Surrogate-model predictions

estimated r²SCAN+rVV10 run on YPt3(110) deposited on LaYO3(100) (remark: this method failed a lab check: work of separation) finished: work of separation = 2.29 J/m²
estimated r²SCAN+rVV10 run on tetragonal YSi2(001) deposited on Ga(111) finished: work of separation = 1.62 J/m²
estimated r²SCAN+rVV10 run on RuO2(100) deposited on SnTe(100) (remark: this method failed a lab check: work of separation) finished: work of separation = 1.16 J/m²
estimated r²SCAN+rVV10 run on BaO(100) deposited on ThS2(100) finished: work of separation = 0.42 J/m²
estimated r²SCAN+rVV10 run on Ti2AlC(0001) deposited on Ho(0001) finished: work of separation = 3.11 J/m²
estimated r²SCAN+rVV10 run on Sb2Te(0001) deposited on rock-salt NbN(100) finished: work of separation = 0.83 J/m²
estimated r²SCAN+rVV10 run on SrBi2O4(100) deposited on SiO2(100) [I-42d] finished: work of separation = 0.81 J/m²
estimated r²SCAN+rVV10 run on Ni3Ge(100) deposited on Zr3Ge(100) finished: work of separation = 4.56 J/m²
estimated r²SCAN+rVV10 run on RhSi(111) deposited on Ir2P(111) finished: work of separation = 4.39 J/m²
estimated r²SCAN+rVV10 run on RuB2(100) deposited on Sr2NI(0001) (remark: this method failed a lab check: work of separation) finished: work of separation = 0.43 J/m²
estimated r²SCAN+rVV10 run on Ta(110) deposited on BAsO4(100) (remark: this method failed a lab check: work of separation) finished: work of separation = 3.88 J/m²
estimated r²SCAN+rVV10 run on ScAlN2(010) [wurtzite (10-10)] deposited on AlInP2(100) [zincblende (110)] finished: work of separation = 1.51 J/m²
estimated r²SCAN+rVV10 run on Pm-3m ScPd3(100) on I-4 Cu2ZnSnS4(100) (remark: this method failed a lab check: work of separation) finished: work of separation = 2.31 J/m²
estimated r²SCAN+rVV10 run on Cu15Si4(100) deposited on Ba2ZrO4(001) (remark: this method failed a lab check: work of separation) finished: work of separation = 1.55 J/m²
estimated r²SCAN+rVV10 run on I4/mcm Zr2Ni(101) on I4/mmm Hf3Te2(001) finished: work of separation = 1.36 J/m²
estimated r²SCAN+rVV10 run on Pd4Se(100) deposited on Nb3Si2(100) finished: work of separation = 4.65 J/m²
estimated r²SCAN+rVV10 run on NbAs(001) deposited on HoN(100) (remark: this method failed a lab check: work of separation) finished: work of separation = 3.99 J/m²
estimated r²SCAN+rVV10 run on ZnAl2O4(110) deposited on AlInP2(112) [zincblende (110)] finished: work of separation = 1.47 J/m²
estimated r²SCAN+rVV10 run on P4/mmm TaRu(101) on F-43m GaN(110) (remark: this method failed a lab check: work of separation) finished: work of separation = 4.68 J/m²
estimated r²SCAN+rVV10 run on Hf(0001) deposited on Sr3P2O8(0001) (remark: this method failed a lab check: work of separation) finished: work of separation = 0.94 J/m²
estimated r²SCAN+rVV10 run on P-3m1 NiTe2(0001) on R-3m La2GeI2(0001) (remark: this method failed a lab check: work of separation) finished: work of separation = 0.24 J/m²
estimated r²SCAN+rVV10 run on Pd3Te2(021) deposited on body-centered cubic W(111) finished: work of separation = 3.83 J/m²
estimated r²SCAN+rVV10 run on P-62m Pt2Ge(10-10) on P63/mmc NiSb(10-10) finished: work of separation = 2.05 J/m²
estimated r²SCAN+rVV10 run on La2Zr2O7(110) deposited on KMgH3(110) finished: work of separation = 0.63 J/m²